Surrogate-model predictions

## CuAl2 (101) (I4/mcm) with a Bi (01-12) (R-3m) overlayer
surrogate r2SCAN+rVV10 results
ideal work of separation (W_sep): 1.29 J m-2

## Os (0001) (P63/mmc) with a TaIr3 (100) (Pm-3m) overlayer
surrogate r2SCAN+rVV10 results
ideal work of separation (W_sep): 6.21 J m-2

## Ti2O (0001) (P-3m1) with a LaZn (100) (Pm-3m) overlayer
surrogate r2SCAN+rVV10 results
ideal work of separation (W_sep): 3.14 J m-2

## I4/mmm Gd2BiO2(101) on Cmcm NiB(110)
surrogate r2SCAN+rVV10 results
ideal work of separation (W_sep): 1.71 J m-2

## C2/m AlNbO4(001) on Pnnm Bi2O2S(110)
surrogate r2SCAN+rVV10 results
ideal work of separation (W_sep): 0.94 J m-2

## MgTe (10-10) (P63mc) with a Li (110) (Im-3m) overlayer
surrogate r2SCAN+rVV10 results
remark: this method failed a lab check: work of separation
ideal work of separation (W_sep): 0.83 J m-2

## P4/mmm PdHg(110) on P21/c MoO2(010)
surrogate r2SCAN+rVV10 results
ideal work of separation (W_sep): 0.84 J m-2

## Im-3m V(100) on Fm-3m SnF3(100)
surrogate r2SCAN+rVV10 results
remark: this method failed a lab check: work of separation
ideal work of separation (W_sep): 3.05 J m-2

## Fd-3m HfMo2(110) on Fm-3m HgPo(100)
surrogate r2SCAN+rVV10 results
ideal work of separation (W_sep): 2.9 J m-2

## Sn(100) on PtCoO2(01−12) (delafossite structure)
surrogate r2SCAN+rVV10 results
remark: this method has passed no lab check, and failed one on pairs that react
separation work: 1.49 J m-2

## La (001)–Nb-terminated Nb2AlC (0001) (211 MAX type) interface
surrogate r2SCAN+rVV10 results
remark: this method has passed no lab check, and failed one on pairs that react
separation work: 2.89 J m-2

## LuS (100) (Fm-3m) with a NbGa3 (112) (I4/mmm) overlayer
surrogate r2SCAN+rVV10 results
ideal work of separation (W_sep): 2.05 J m-2

## BiInO3 (010) (Pna21) with a BaNbO3 (110) (Pm-3m) overlayer
surrogate r2SCAN+rVV10 results
remark: this method failed a lab check: work of separation
ideal work of separation (W_sep): 2.59 J m-2

## Fm-3m Al(100) on I-4 ZnIn2Se4(001)
surrogate r2SCAN+rVV10 results
remark: this method failed a lab check: work of separation
ideal work of separation (W_sep): 0.99 J m-2

## Fe2B (101) (I4/mcm) with a PtSb (10-10) (P63/mmc) overlayer
surrogate r2SCAN+rVV10 results
ideal work of separation (W_sep): 2.08 J m-2

## ScB2 (10-11) (P6/mmm) with a Ti6O (0001) (P-31c) overlayer
surrogate r2SCAN+rVV10 results
ideal work of separation (W_sep): 3.71 J m-2